Output of a DFT surrogate (not first-principles results)

Sc<sub>4</sub>C<sub>3</sub> in I-43d, Mg<sub>Sc</sub> by ML-DD-RSH-CAM (remark: further charges may be stable) -> (0/-) level relative to the valence band maximum 0.0 eV
amorphous La-Si-Al-O (cation ratio La:Si:Al = 72:15:13) by ML-r2SCAN+rVV10 (remark: a learned potential made the glass) -> material density 5.5 g cm⁻³
CdSiTe<sub>3</sub> in R-3 by ML-HSE06 -> estimated band gap 1.2 eV
amorphous Ge35Si20Se45 by ML-r2SCAN+D3 (remark: a learned potential made the glass) -> formation energy per atom (ΔE<sub>f</sub>) -0.1 eV/atom
Zr<sub>2</sub>(CN<sub>2</sub>)N<sub>2</sub> in P-3m1, single C ↔ N site swap, charge: 0 by ML-r2SCAN -> ΔE for site exchange of a nearby atom pair 2.7 eV
Na<sub>2</sub>ReCl<sub>6</sub> in R-3 by ML-r2SCAN+rVV10 -> E<sub>f</sub> -1.5 eV/atom
amorphous Zr19As28Zn6Se47 by ML-r2SCAN+rVV10 (remark: a learned potential made the glass) -> elastic modulus 33 GPa
amorphous Si64Ti36 oxide by ML-r2SCAN (remark: a learned potential made the glass) -> formation energy per atom (ΔE<sub>f</sub>) -2.9 eV/atom
amorphous PLuO3 on GaN by ML-r2SCAN with hybrid band edges (remark: a learned potential made the glass; this method failed a lab check) -> electron barrier height 3.3 eV
Ti<sub>2</sub>Pt<sub>4</sub>Zn<sub>3</sub> in C2/m by ML-r2SCAN -> estimated band gap 0.0 eV
Mn in I-43m, dilute-limit Sc incorporation by ML-r2SCAN -> solution energy E<sub>sol</sub> (elemental solute reference) -0.3 eV
P63mc ZnO(10-10) on P63/mmc Na3Sb(0001) by ML-r2SCAN+rVV10 with HSE06 band edges -> VBM of the film relative to the substrate -2.2 eV
SnH<sub>6</sub>S<sub>2</sub>I<sub>2</sub>Cl<sub>4</sub> in P2<sub>1</sub>/m by ML-HSE06 -> estimated band gap 2.6 eV
Mg11As4Se5 in I-4m2 by ML-r2SCANh -> optical permittivity ε<sub>opt</sub> 5.4
WMoSe<sub>4</sub> in P-3m1, Se<sub>Mo</sub> by ML-r2SCAN+rVV10 with HSE06 band edges (remark: further charges may be stable) -> (0/-) level relative to the valence band maximum 0.7 eV
Lu<sub>3</sub>Se<sub>4</sub> in Cmcm, neutral V<sub>Se</sub>, selenium-rich environment by ML-r2SCAN -> formation enthalpy 4.5 eV
a-B<sub>0.7</sub>Nb<sub>0.3</sub>O<sub>1.8</sub>/4H-SiC stack by ML-r2SCAN with hybrid band edges (remark: a learned potential made the glass; this method failed a lab check) -> electron barrier height 0.7 eV
BiGaCl<sub>4</sub>(110) in C2/c, from the bulk band edges by ML-r2SCAN+rVV10 -> VBM depth below vacuum 6.7 eV
Na<sub>3</sub>InGa<sub>2</sub>Se<sub>2</sub>S<sub>4</sub>(110) in C2 by ML-r2SCAN -> VBM depth below vacuum 5.6 eV
Cd<sub>4</sub>SnAs<sub>2</sub>SeS<sub>2</sub> in I-4m2 by ML-HSE06 -> optical permittivity ε<sub>opt</sub> 7.7
wakefieldite (YVO<sub>4</sub>), B<sub>V</sub> by ML-HSE06 (remark: further charges may be stable) -> (0/-) level relative to the valence band maximum 1.5 eV
NbS deposited on diamond(110) by ML-r2SCAN -> energy per unit interface area 3.8 J/m^2
monoclinic Zn2RuCl6 in C2/m, monoclinic by ML-r2SCAN+rVV10 -> hole effective mass m<sub>h</sub>* 5 m_e
La<sub>2</sub>Zn<sub>6</sub>AlB in R-3m by ML-r2SCAN -> estimated band gap 0.0 eV
Co2AuPd2 in I4/mmm by ML-r2SCAN -> bulk modulus B 179 GPa
Ag<sub>2</sub>Al<sub>2</sub>GeO<sub>6</sub> in C2/m by ML-HSE06 -> estimated band gap 3.1 eV
amorphous Nb-Hf-O (cation ratio Nb:Hf = 62:38) by ML-r2SCAN+rVV10 (remark: a learned potential made the glass) -> material density 5.9 g cm⁻³
CdS(100) in F-43m, from the bulk band edges by ML-r2SCAN+rVV10 -> VBM depth below vacuum 5.9 eV
TlCd<sub>2</sub>AuS<sub>4</sub> in I4/m, S<sub>Au</sub> by ML-HSE06 (remark: further charges may be stable) -> (0/-) level relative to the valence band maximum 0.8 eV
Be2SeS in R3m, temperature: 300 by ML-r2SCAN+rVV10 -> isotopically pure average lattice thermal conductivity at 300 K (r2SCAN, BTE) 102 W m⁻¹ K⁻¹
Y<sub>2</sub>BiO<sub>2</sub>(001) on PbBrF(001) by ML-r2SCAN+rVV10 (remark: this method failed a lab check) -> work of separation per unit area 1.3 J/m^2
BiCu<sub>4</sub>O<sub>4</sub> in P-1 by ML-r2SCAN+rVV10 -> bulk modulus B 69 GPa